Estimated by a model fitted to DFT

estimated HSE06 predicts that Li on Si's site next to a vacancy of Si in beta-Si3N4 has an association energy for Li_Si(-3) + v_Si(-4) → Li_Si–v_Si(-7) of -3.28 eV.